| compound | space group | method | remark | result |
|---|---|---|---|---|
| orthorhombic perovskite BaTiO₃(100)/tetragonal BaTiO₃(100) | - | ML-r2SCAN+rVV10 with HSE06 band edges | - | VBO (film relative to the substrate) -0.13 eV |
| a-(Sc₂O₃)₀.₄₀₈(SiO₂)₀.₂₉₆(MgO)₀.₂₉₆ | - | an ML model of a learned potential | - | density 3.41 g/cm3 |
| Be₄CdSe₅ | P3m1 | ML-r2SCAN+rVV10 | without LO-TO splitting | highest optical phonon frequency at Γ 613 cm⁻¹ |
| W₃₃Mo₂₄Co₁₅B₂₈ metallic glass | - | ML-r²SCAN | a learned potential made the glass | energy of formation from the elements 0.08 eV atom⁻¹ |
| C14Cl20CoN10O8 | P-1 | ML-HSE | - | predicted band-gap energy 3.11 eV |
| hexagonal CdSe(10-10)/LaRhO₃(001) | - | ML-r2SCAN+rVV10 | this method failed a lab check | separation work 1.03 J/m² |
| Ca₅LaPt₆ | Cmmm | ML-r²SCAN | - | shear elastic modulus 30.8 GPa |
| Rb₄MgSe₃ | Cc | ML-HSE | - | predicted band-gap energy 2.61 eV |
| NaN₃(11-20)/MgAl₂O₄(110) | - | ML-r2SCAN+rVV10 with HSE06 band edges | - | VBO (NaN₃ relative to MgAl₂O₄) 0.81 eV |
| interface of LaScO₃ with SrHf₀.₂₅Sn₀.₇₅O₃, (001) orientation, at the in-plane lattice constant of La₀.₅Y₀.₅ScO₃ | - | an ML model of a dielectric-dependent hybrid with spin–orbit coupling | this method failed a lab check | CBO (SrHf₀.₂₅Sn₀.₇₅O₃ relative to LaScO₃) -1.44 eV |
| (010)-oriented SiNF surface | Pca2₁ | ML-r²SCAN | - | E_vac − E_VBM 8.83 eV |
| WS₂(0001)/Ba₃GeO(010) | - | ML-r2SCAN+rVV10 with HSE06 band edges | - | VBO (WS₂ relative to Ba₃GeO) -1.09 eV |